{"formula": "ScNaS₂", "sg": "P3̄, no. 147", "case": "(011̄1) face, from the bulk band edges", "xc": "ML-r2SCAN", "E_vac − E_CBM [eV]": 3.2}
{"formula": "PtSr₄O₆", "sg": "R3̄c, no. 167", "case": "(112̄0) face, from the bulk band edges", "xc": "ML-r2SCAN", "E_vac − E_CBM [eV]": 0.8}
{"formula": "MgMoO4", "sg": "P2/c", "case": "(001) surface, from the bulk band edges", "xc": "ML-r2SCAN+U", "E_vac − E_CBM [eV]": 5.3}
{"formula": "Na₃AsSe₄", "sg": "Pnma, no. 62", "case": "(001) face, from the bulk band edges", "xc": "ML-HSE06", "E_vac − E_CBM [eV]": 3.3}
{"formula": "double perovskite NbYbSr₂O₆", "case": "(100) face, from the bulk band edges", "xc": "ML-r2SCAN", "E_vac − E_CBM [eV]": 3.7}
{"formula": "Th2ZnCd4Se13", "sg": "F-43m", "case": "(111) surface, from the bulk band edges", "xc": "ML-r2SCAN", "E_vac − E_CBM [eV]": 4.5}
{"formula": "CaSiO₃", "sg": "P1̄, no. 2", "case": "(021) face, from the bulk band edges", "xc": "ML-HSE06", "E_vac − E_CBM [eV]": 1.1}
{"formula": "Ga₂Yb₂SrBaO₈", "sg": "P2, no. 3", "case": "(111̄) face, from the bulk band edges", "xc": "ML-HSE06", "E_vac − E_CBM [eV]": 3.1}